Machine-learning estimates, not calculations

{"compound": "SiC", "space_group": "F-43m", "system": "Cu_Si + V_Si complex with charge +1, 3C", "method": "ML-predicted r2SCAN", "migration enthalpy [eV]": 4.35}